Estimated by a model fitted to DFT

estimated r²SCAN+rVV10 run on tetragonal Ir₃Si(110)/cubic YPd₃(110) finished: interfacial work of separation = 4.03 J m-2
estimated r²SCAN+rVV10 run on hexagonal close-packed Os(10-10)/pyrochlore Bi₂Ru₂O₇(100) finished: interfacial work of separation = 2.4 J m-2
estimated r²SCAN+rVV10 run on I4/mcm W5Si3(110) on Pm-3m TbZn(110) finished: interfacial work of separation = 3.29 J m-2
estimated r²SCAN+rVV10 run on Ca(111) on SrVO3(110) (cubic perovskite structure) (remark: this method has passed no lab check, and failed one on pairs that react) finished: interfacial work of separation = 1.94 J m-2
estimated r²SCAN+rVV10 run on CaCu5-type ThIr₅(11-21)/monoclinic Ni₃Sn₄(20-1) finished: interfacial work of separation = 3.45 J m-2
estimated r²SCAN+rVV10 run on F-43m GaAs(111)B on Cmc21 Cs2Se3(110) finished: interfacial work of separation = 0.72 J m-2
estimated r²SCAN+rVV10 run on Fm-3m ThN(100) on I4/mcm Ba3TiS5(001) (remark: this method failed a lab check: work of separation) finished: interfacial work of separation = 0.92 J m-2
estimated r²SCAN+rVV10 run on tetragonal TiAl(001)/tetragonal K₂PdCl₄(001) (remark: this method failed a lab check: work of separation) finished: interfacial work of separation = 0.25 J m-2
estimated r²SCAN+rVV10 run on P63mc GaN(0001)A on P-3m1 Hf2N2S(0001) finished: interfacial work of separation = 3.22 J m-2
estimated r²SCAN+rVV10 run on trigonal Ho₂O₂Se(01-11)/trigonal Tm₂O₂S(01-11) finished: interfacial work of separation = 1.57 J m-2
estimated r²SCAN+rVV10 run on hexagonal VB₂(10-12)/cubic PbTe(111) (remark: this method failed a lab check: work of separation) finished: interfacial work of separation = 1.68 J m-2
estimated r²SCAN+rVV10 run on tetragonal PrOCl(001)/cubic KZnF₃(100) finished: interfacial work of separation = 0.59 J m-2
estimated r²SCAN+rVV10 run on cubic Rb₂O(111)/rhombohedral InSe(0001) finished: interfacial work of separation = 0.31 J m-2
estimated r²SCAN+rVV10 run on cubic YPt₃(100)/cubic Li₂Se(110) (remark: this method failed a lab check: work of separation) finished: interfacial work of separation = 1.45 J m-2
estimated r²SCAN+rVV10 run on cubic CsPbBr₃(110)/orthorhombic AlO₂H(100) finished: interfacial work of separation = 0.36 J m-2
estimated r²SCAN+rVV10 run on Fm-3m InTe(100) on Pnma BaCl2(100) (remark: this method failed a lab check: work of separation) finished: interfacial work of separation = 0.26 J m-2